{"compound": "ordered InAs₀.₅P₀.₅", "space_group": "P-4m2", "system": "interstitial H atom", "method": "an ML model of the study of a defect (r2SCAN+rVV10, against HSE06's band edges)", "remark": "further charges may be stable", "ΔHf of the defect at EF = E_VBM + Eg/2 in its most favorable growth limit [eV]": 1.39}
{"compound": "amorphous TiO₂-ZrO₂ (molar ratio 74:26)", "method": "ML-r2SCAN+rVV10", "remark": "a learned potential made the glass", "volumetric mass density [g cm⁻³]": 4.39}
{"compound": "Fm-3m Cs2TeCl6(111) on R-3c Al2O3(0001)", "method": "ML-r2SCAN+rVV10", "remark": "this method failed a lab check", "W_sep [J m-2]": 0.53}
{"compound": "La₅IrO₄", "space_group": "I4/mmm", "method": "ML-r2SCAN+rVV10", "heat of formation [eV atom⁻¹]": -2.68}
{"compound": "LaS(100) (Fm-3m)/Ba₂TiO₄(010) (P2₁/c)", "method": "ML-r2SCAN+rVV10 with HSE06 band edges", "remark": "this method failed a lab check", "φBn [eV]": 1.17}
{"compound": "amorphous Si88P12 oxynitride with 37% N", "method": "ML-r2SCAN+rVV10", "remark": "a learned potential made the glass", "volumetric mass density [g cm⁻³]": 2.60}
{"compound": "Sr₃Ca₁₀Zn₄Ag₃Bi₁₃", "space_group": "P4/mmm", "method": "ML-r2SCAN+rVV10", "predicted electronic band gap [eV]": 0.00}
{"compound": "Re9GaAu2", "space_group": "P4/mmm", "system": "(113) surface", "method": "ML-r2SCAN", "oxygen adsorption energy calculated with the r²SCAN functional [eV]": -1.07}